| Crystal | Functional | Unrelaxed work of separation [J/m²] |
|---|---|---|
| monolayer WS2 on Ag(100) | ML-r²SCAN+rVV10 | 0.68 |
| monolayer WSe2 on TiS2 | ML-r²SCAN+rVV10 | 0.31 |
| Co(0001)/monolayer SnSe | ML-r²SCAN+rVV10 | 2.30 |
| Co(0001)/monolayer PbI2 | ML-r²SCAN+rVV10 | 0.59 |
| Tl(0001)/monolayer InSe | ML-r²SCAN+rVV10 | 0.40 |
| Ni(100)/monolayer h-BN | ML-r²SCAN+rVV10 | 0.83 |
| TiSe2/monolayer ZrSe2 | ML-r²SCAN+rVV10 | 0.25 |
| PtTe2/monolayer GaTe | ML-r²SCAN+rVV10 | 0.24 |
| Au(100)/monolayer PtSe2 | ML-r²SCAN+rVV10 | 0.90 |
| monolayer h-BN on ZrC(100) | ML-r²SCAN+rVV10 | 0.36 |
| Pd(111)/monolayer MoSi2N4 | ML-r²SCAN+rVV10 | 0.61 |
| graphite/monolayer WSSe (Se side down) | ML-r²SCAN+rVV10 | 0.33 |
| TiTe2/monolayer BiOBr | ML-r²SCAN+rVV10 | 0.22 |
| monolayer GeS on TaSe2 | ML-r²SCAN+rVV10 | 0.33 |
| TaN(100)/monolayer SnS | ML-r²SCAN+rVV10 | 2.64 |
| monolayer GaSe on 1T-TaS2 | ML-r²SCAN+rVV10 | 0.27 |
| TaSe2/monolayer SnS2 | ML-r²SCAN+rVV10 | 0.24 |
| Ag(110)/monolayer WSe2 | ML-r²SCAN+rVV10 | 0.69 |
| Ni(111)/monolayer α-In2Se3 (octahedral In down) | ML-r²SCAN+rVV10 | 1.91 |
| Hf(0001)/monolayer HfSe2 | ML-r²SCAN+rVV10 | 1.97 |
| Zn(0001)/monolayer PdSe2 | ML-r²SCAN+rVV10 | 0.54 |
| Ti(0001)/monolayer arsenene | ML-r²SCAN+rVV10 | 4.20 |
| RhTe2/monolayer PbI2 | ML-r²SCAN+rVV10 | 0.21 |
| ZrSiSe/monolayer MoS2 | ML-r²SCAN+rVV10 | 0.29 |
| Ru(10-10)/monolayer PtS2 | ML-r²SCAN+rVV10 | 3.37 |
| Ru(10-11)/monolayer PbI2 | ML-r²SCAN+rVV10 | 1.14 |
| RhTe2/monolayer HfSe2 | ML-r²SCAN+rVV10 | 0.28 |
| Bi(01-12)/monolayer GaTe | ML-r²SCAN+rVV10 | 0.28 |
| HfTe2/monolayer PdS2 | ML-r²SCAN+rVV10 | 0.26 |
| Ag(100)/monolayer HfS2 | ML-r²SCAN+rVV10 | 0.78 |
| TiS2/monolayer SnS2 | ML-r²SCAN+rVV10 | 0.23 |
| Mg(10-10)/monolayer SnSe | ML-r²SCAN+rVV10 | 0.76 |